Estimates for ideal, clean interfaces

| crystal | method | remark | W_sep [J m-2] |
|---|---|---|---|
| Ta2B (101) [I4/mcm]/NaInS2 (10-14) [R-3m] | ML-r2SCAN+rVV10 | this method failed a lab check: work of separation | 2.26 |
| P42/n Nb3Si(110) on Ima2 Ca2Al2O5(010) | ML-r2SCAN+rVV10 | this method failed a lab check: work of separation | 2.36 |
| LiTl (110) [Pm-3m]/TaTe4 (100) [P4/mcc] | ML-r2SCAN+rVV10 | - | 0.82 |
| TaRuSb (110) [F-43m]/BP (100) [F-43m] | ML-r2SCAN+rVV10 | - | 3.41 |
| RuO2 (110) [P4_2/mnm]/CoSn (0001) [P6/mmm] | ML-r2SCAN+rVV10 | - | 2.4 |
| Sc (0001) deposited on SiC (110) (zinc blende structure) | ML-r2SCAN+rVV10 | this method failed its lab check | 4.06 |
| Ba4Sb2O (001) [I4/mmm]/Sb2Te2Se (0001) [R-3m] | ML-r2SCAN+rVV10 | - | 0.43 |
| V6C5 (0001) [P3_112]/Mg3NF3 (100) [Pm-3m] | ML-r2SCAN+rVV10 | this method failed a lab check: work of separation | 1.15 |
| Ag3Sn (001) [Pmmn]/InBr (010) [Cmcm] | ML-r2SCAN+rVV10 | this method failed a lab check: work of separation | 0.51 |
| Fdd2 Sr3P4(100) on R-3m CdCN2(01-12) | ML-r2SCAN+rVV10 | - | 0.74 |
| SiTe2 (01-11) [P-3m1]/NbP (001) [I4_1md] | ML-r2SCAN+rVV10 | - | 3.22 |
| Pt (111) [Fm-3m]/Pd4Se (110) [P-42_1c] | ML-r2SCAN+rVV10 | - | 3.53 |
| Na (100) [Im-3m]/BaS (100) [Fm-3m] | ML-r2SCAN+rVV10 | this method failed a lab check: work of separation | 0.3 |
| NbSb2 (10-1) [C2/m]/BaI2 (101) [Pnma] | ML-r2SCAN+rVV10 | this method failed a lab check: work of separation | 0.32 |
| P4/mmm MnPt(110) on Fm-3m Ir2P(110) | ML-r2SCAN+rVV10 | - | 3.85 |
| Cmce Ga(100) on Cmcm La3TaO7(110) | ML-r2SCAN+rVV10 | this method failed a lab check: work of separation | 1.16 |
| Ag (001) deposited on IrSi (011) (MnP structure) | ML-r2SCAN+rVV10 | this method has passed no lab check, and failed one on pairs that react | 2.28 |
| HoRh (100) [Pm-3m]/Ti4O5 (001) [I4/m] | ML-r2SCAN+rVV10 | - | 2.96 |
| LaH2 (111) [Fm-3m]/Cs2O (0001) [R-3m] | ML-r2SCAN+rVV10 | this method failed a lab check: work of separation | 0.27 |
| Os (0001) deposited on NiSi (011) (MnP structure) | ML-r2SCAN+rVV10 | this method has passed no lab check, and failed one on pairs that react | 4.29 |
| Ta2C (0001) [P-3m1]/Nb3Te (110) [Pm-3n] | ML-r2SCAN+rVV10 | - | 4.68 |
| Co2AlSi2 (11-20) [P-3m1]/NdZn (100) [Pm-3m] | ML-r2SCAN+rVV10 | - | 2.8 |
| Au (111) [Fm-3m]/ZnAs (001) [Pbca] | ML-r2SCAN+rVV10 | this method failed a lab check: work of separation | 1.26 |
| Fm-3m Au(110) on P63/mmc Ti2GaN(0001) | ML-r2SCAN+rVV10 | - | 4.2 |